Estimates for ideal, clean interfaces

1. Ti3Ge(101) on a NbP(101) substrate: ML-r2SCAN+rVV10 work of separation 3.87 J/m²